{"compound": "junction between β-Al0.5In0.25Ga1.25O3 and β-Al0.5Ga1.5O3 (substrate: β-Al0.25In0.25Ga1.5O3(010))", "method": "an ML model of a dielectric-dependent hybrid + spin-orbit coupling", "remark": "this method failed a lab check", "conduction band step from β-Al0.5In0.25Ga1.25O3 to β-Al0.5Ga1.5O3 [eV]": 0.22}
{"compound": "junction between AgTaO3 and PbTiO3 (substrate: NaTaO3(001))", "method": "an ML model of a dielectric-dependent hybrid + spin-orbit coupling", "remark": "this method failed a lab check", "conduction band step from AgTaO3 to PbTiO3 [eV]": -0.33}
{"compound": "junction between PbHfO3 and PbZrO3 (substrate: GdScO3(001))", "method": "an ML model of a dielectric-dependent hybrid + spin-orbit coupling", "remark": "this method failed a lab check", "conduction band step from PbHfO3 to PbZrO3 [eV]": 0.05}
{"compound": "LaGa0.25Sc0.75O3/SrZrO3 on SrZrO3(001)", "method": "an ML model of a dielectric-dependent hybrid + spin-orbit coupling", "remark": "this method failed a lab check", "conduction band step from LaGa0.25Sc0.75O3 to SrZrO3 [eV]": -0.84}
{"compound": "β-Al1.25In0.25Ga0.5O3/β-Al0.25In0.5Ga1.25O3 on β-Ga2O3(010)", "method": "an ML model of a dielectric-dependent hybrid + spin-orbit coupling", "remark": "this method failed a lab check", "conduction band step from β-Al1.25In0.25Ga0.5O3 to β-Al0.25In0.5Ga1.25O3 [eV]": -1.05}
{"compound": "junction between Ba0.5Sr0.5TiO3 and SrHf0.5Ge0.5O3 (substrate: SrTiO3(001))", "method": "an ML model of a dielectric-dependent hybrid + spin-orbit coupling", "remark": "this method failed a lab check", "conduction band step from Ba0.5Sr0.5TiO3 to SrHf0.5Ge0.5O3 [eV]": 3.00}
{"compound": "LaYO3/La0.5Y0.5ScO3 on PbSnO3(001)", "method": "an ML model of a dielectric-dependent hybrid + spin-orbit coupling", "remark": "this method failed a lab check", "conduction band step from LaYO3 to La0.5Y0.5ScO3 [eV]": -0.69}
{"compound": "β-AlGaO3/β-Al0.75Ga1.25O3 on β-Al1.5In0.5O3(001)", "method": "an ML model of a dielectric-dependent hybrid + spin-orbit coupling", "remark": "this method failed a lab check", "conduction band step from β-AlGaO3 to β-Al0.75Ga1.25O3 [eV]": -0.27}
{"compound": "junction between β-Al1.5Ga0.5O3 and β-Al0.75In0.25GaO3 (substrate: β-AlGaO3(010))", "method": "an ML model of a dielectric-dependent hybrid + spin-orbit coupling", "remark": "this method failed a lab check", "conduction band step from β-Al1.5Ga0.5O3 to β-Al0.75In0.25GaO3 [eV]": -1.07}
{"compound": "junction between β-Al1.25Ga0.75O3 and β-Al1.5Ga0.5O3 (substrate: β-Al0.5Ga1.5O3(010))", "method": "an ML model of a dielectric-dependent hybrid + spin-orbit coupling", "remark": "this method failed a lab check", "conduction band step from β-Al1.25Ga0.75O3 to β-Al1.5Ga0.5O3 [eV]": 0.18}
{"compound": "junction between CaHfO3 and CaZr0.5Ti0.5O3 (substrate: AgNbO3(001))", "method": "an ML model of a dielectric-dependent hybrid + spin-orbit coupling", "remark": "this method failed a lab check", "conduction band step from CaHfO3 to CaZr0.5Ti0.5O3 [eV]": -1.74}
{"compound": "LaGa0.25Y0.75O3/SrZr0.25Ti0.75O3 on LaScO3(001)", "method": "an ML model of a dielectric-dependent hybrid + spin-orbit coupling", "remark": "this method failed a lab check", "conduction band step from LaGa0.25Y0.75O3 to SrZr0.25Ti0.75O3 [eV]": -2.76}
{"compound": "junction between β-Al0.75In0.5Ga0.75O3 and β-AlScO3 (substrate: β-Al1.25In0.5Ga0.25O3(001))", "method": "an ML model of a dielectric-dependent hybrid + spin-orbit coupling", "remark": "this method failed a lab check", "conduction band step from β-Al0.75In0.5Ga0.75O3 to β-AlScO3 [eV]": 1.61}
{"compound": "Y0.5Bi0.5Al0.25In0.75O3/SrTiO3 on PrScO3(001)", "method": "an ML model of a dielectric-dependent hybrid + spin-orbit coupling", "remark": "this method failed a lab check", "conduction band step from Y0.5Bi0.5Al0.25In0.75O3 to SrTiO3 [eV]": -1.22}
{"compound": "junction between β-Al1.25In0.5Ga0.25O3 and β-Al0.5In0.25Ga1.25O3 (substrate: β-Al0.5Ga1.5O3(−201))", "method": "an ML model of a dielectric-dependent hybrid + spin-orbit coupling", "remark": "this method failed a lab check", "conduction band step from β-Al1.25In0.5Ga0.25O3 to β-Al0.5In0.25Ga1.25O3 [eV]": -0.32}
{"compound": "Sr0.5Pb0.5TiO3/LaScO3 on LaGa0.25Sc0.75O3(001)", "method": "an ML model of a dielectric-dependent hybrid + spin-orbit coupling", "remark": "this method failed a lab check", "conduction band step from Sr0.5Pb0.5TiO3 to LaScO3 [eV]": 2.64}
{"compound": "junction between KTaO3 and SrHfO3 (substrate: CaSnO3(001))", "method": "an ML model of a dielectric-dependent hybrid + spin-orbit coupling", "remark": "this method failed a lab check", "conduction band step from KTaO3 to SrHfO3 [eV]": 2.37}
{"compound": "junction between NaNbO3 and SrSn0.25Ti0.75O3 (substrate: Sr0.5Ca0.5Zr0.25Ti0.75O3(001))", "method": "an ML model of a dielectric-dependent hybrid + spin-orbit coupling", "remark": "this method failed a lab check", "conduction band step from NaNbO3 to SrSn0.25Ti0.75O3 [eV]": 0.46}
{"compound": "junction between NaSbO3 and KTaO3 (substrate: NdGaO3(001))", "method": "an ML model of a dielectric-dependent hybrid + spin-orbit coupling", "remark": "this method failed a lab check", "conduction band step from NaSbO3 to KTaO3 [eV]": 0.90}
{"compound": "junction between β-Ga2O3 and β-In0.5Ga1.5O3 (substrate: β-Al1.25Ga0.75O3(001))", "method": "an ML model of a dielectric-dependent hybrid + spin-orbit coupling", "remark": "this method failed a lab check", "conduction band step from β-Ga2O3 to β-In0.5Ga1.5O3 [eV]": -0.46}
{"compound": "β-Al1.25In0.5Ga0.25O3/β-AlIn0.25Ga0.75O3 on β-Ga2O3(010)", "method": "an ML model of a dielectric-dependent hybrid + spin-orbit coupling", "remark": "this method failed a lab check", "conduction band step from β-Al1.25In0.5Ga0.25O3 to β-AlIn0.25Ga0.75O3 [eV]": 0.23}
{"compound": "junction between Ca0.5Pb0.5SnO3 and Sr0.5Pb0.5TiO3 (substrate: NaNb0.75Sb0.25O3(001))", "method": "an ML model of a dielectric-dependent hybrid + spin-orbit coupling", "remark": "this method failed a lab check", "conduction band step from Ca0.5Pb0.5SnO3 to Sr0.5Pb0.5TiO3 [eV]": -0.71}
{"compound": "LaAl0.25In0.75O3/Ca0.5Pb0.5SnO3 on GdScO3(001)", "method": "an ML model of a dielectric-dependent hybrid + spin-orbit coupling", "remark": "this method failed a lab check", "conduction band step from LaAl0.25In0.75O3 to Ca0.5Pb0.5SnO3 [eV]": -1.55}
{"compound": "junction between BaHf0.75Ti0.25O3 and PbSnO3 (substrate: GdScO3(001))", "method": "an ML model of a dielectric-dependent hybrid + spin-orbit coupling", "remark": "this method failed a lab check", "conduction band step from BaHf0.75Ti0.25O3 to PbSnO3 [eV]": -0.67}